| crystal | space group | case | theory | result |
|---|---|---|---|---|
| AlBiNi2Sc2 | Pm, No. 6 | - | ML-r2SCAN | predicted least direct gap with spin-orbit coupling 0.40 eV |
| K$_{2}$Se$_{2}$O$_{7}$ | C2/c | - | ML-r2SCAN | electronic polarisability 14.2 Å³ per formula unit |
| KAgThBr$_{6}$ (potassium silver thorium bromide) | P$\bar{3}$1c | - | ML-r2SCAN+rVV10 shifted to the HSE06 gap | refractive index at 589 nm (across c) 1.86 |
| Al$_{2}$Ir$_{3}$O$_{9}$ (aluminum iridium oxide) | I23 | - | ML-r2SCAN | predicted band gap with spin-orbit coupling 0.00 eV |
| intermetallic La$_{2}$ZrZnCo | C2/c | - | ML-r2SCAN | reflectance (550 nm) 56.6 % |
| intermetallic Ho$_{2}$VRh$_{3}$ | Cmmm | - | ML-r2SCAN | unscreened plasma energy of free electrons 3.24 eV |
| Pb$_{2}$RuO$_{4}$ (lead ruthenium oxide) | P4$_{2}$/mbc | - | ML-r2SCAN | lead of parallel spins over the best other order -24 meV per magnetic atom |
| Ba3FePaS6 | R-3c | at 300 K | ML-r2SCAN+rVV10 | four phonon percent of heat carrying phonons scattering 5.36 |
| Sc4Mn3Sb2As6S22 | C2/m | - | ML-r2SCAN+rVV10 shifted to the HSE06 gap | onset of direct absorption at 10 per μm 2.57 eV |
| Ta$_{2}$Nb$_{3}$Ni$_{15}$Se$_{20}$ (tantalum niobium nickel selenide) | P3m1 | - | ML-r2SCAN | lowest plasma frequency 0.51 eV |
| intermetallic HfPd$_{5}$Ga$_{2}$ | Immm | - | ML-r2SCAN | interband ε2 (1.25 eV) 26.2 |
| intermetallic Sr$_{2}$Cu$_{4}$Al | P$\bar{6}$m2 | - | ML-r2SCAN | states at Fermi level 0.507 per eV per atom |
| Y4CSe | P2/m | - | ML-r2SCAN | lowest plasmon 13.5 eV |
| intermetallic AgGa$_{11}$Sn | C2/m | - | ML-r2SCAN | interband ε2 (5 eV) 1.97 |
| buetschliite-type K$_{2}$Mn(SeO$_{3}$)$_{2}$ | - | - | ML-HSE06 | birefringence 0.158 |
| Li$_{6}$Mg$_{3}$Ga$_{5}$Sn$_{3}$Ge$_{3}$ | Fm$\bar{3}$m | - | ML-r2SCAN | lowest plasmon 13.3 eV |